ML estimates for known or invented materials (not calculations).

Formula  Symmetry  Method  Remark  Charge-current spin polarization P<sub>j</sub> [%]
Sm2Al2Ge6Ir5  P-6c2  ML-r2SCAN meta-GGA  4f moments left out  6
CuMnMoSe4  Imma  ML-r2SCAN meta-GGA  -  83
Al<sub>4</sub>NiPd<sub>2</sub>Pt<sub>2</sub>  C2/m  ML-r2SCAN meta-GGA  -  18
Mn<sub>3</sub>RhSc<sub>12</sub>  P4/mmm  ML-r2SCAN meta-GGA  -  14
La2ScNi3Ge6N3  Pmm2  ML-r2SCAN meta-GGA  -  7
Al<sub>6</sub>Ge<sub>2</sub>Ni  P-62m  ML-r2SCAN meta-GGA  -  18
Ag<sub>2</sub>RuZn<sub>5</sub>  I4/mmm  ML-r2SCAN meta-GGA  -  18
Rh<sub>6</sub>RuSi<sub>2</sub>  P-62m  ML-r2SCAN meta-GGA  -  8
Ti16BeCu3Pt12  Pmmm  ML-r2SCAN meta-GGA  -  -2
Cu<sub>3</sub>INi<sub>6</sub>O<sub>10</sub>Tl  Fm-3m  ML-r2SCAN meta-GGA  -  91
FeNiSr  Imma  ML-r2SCAN meta-GGA  -  29
In<sub>4</sub>Ni<sub>2</sub>Tm<sub>5</sub>  Pbam  ML-r2SCAN meta-GGA  4f moments left out  4
B<sub>4</sub>Mn<sub>2</sub>W  Immm  ML-r2SCAN meta-GGA  -  -15
EuMgSi  Pnma  ML-r2SCAN meta-GGA  -  78
MnRh<sub>3</sub>V<sub>2</sub>  P4/mmm  ML-r2SCAN meta-GGA  -  -6
La<sub>8</sub>Ni<sub>2</sub>ScV  Pmm2  ML-r2SCAN meta-GGA  -  -3
CaCu<sub>5</sub>  C2/m  ML-r2SCAN meta-GGA  -  13
Sr3Ir3Mn  Cmcm  ML-r2SCAN meta-GGA  -  4
Al<sub>5</sub>Ca<sub>2</sub>GaIr<sub>4</sub>Mn  Cmcm  ML-r2SCAN meta-GGA  -  7
Ni<sub>2</sub>Pt<sub>2</sub>V  C2/m  ML-r2SCAN meta-GGA  -  9
Ba<sub>6</sub>Ni<sub>2</sub>O  P2<sub>1</sub>/c  ML-r2SCAN+rVV10  -  0
FeRh<sub>3</sub>Si<sub>5</sub>Y<sub>2</sub>Zn<sub>6</sub>  P-6m2  ML-r2SCAN meta-GGA  -  14
As<sub>12</sub>GaNi<sub>6</sub>Ti<sub>2</sub>V<sub>3</sub>  I4mm  ML-r2SCAN meta-GGA  -  -6
MgCu5P  P4/mmm  ML-r2SCAN meta-GGA  -  17
Ir<sub>5</sub>Ni<sub>5</sub>Pd<sub>2</sub>  C2/m  ML-r2SCAN meta-GGA  -  -3
Ni9IrSi2  P4/mmm  ML-r2SCAN meta-GGA  -  40
C15 Laves phase CeRh<sub>2</sub>  -  ML-r2SCAN meta-GGA  -  -31
BaCu<sub>3</sub>Se<sub>6</sub>Sr<sub>2</sub>  P4/mmm  ML-r2SCAN+U  -  -4
NiO<sub>6</sub>Sr<sub>2</sub>Ta  P2/c  ML-r2SCAN+U  -  100
Ni<sub>3</sub>TiZn<sub>2</sub>  P4/mmm  ML-r2SCAN meta-GGA  -  5
MoPt12La3  P4/mmm  ML-r2SCAN meta-GGA  -  2
Ga<sub>9</sub>IrZn<sub>2</sub>  P4/mmm  ML-r2SCAN meta-GGA  -  9